These calculated values have been blurred a little, so none is exact

## 4H-SiC (P63mc), phosphorus at a silicon site beside aluminum at a silicon site
approximate HSE06 results
complex binding energy with E_F at mid-gap: 0.43 eV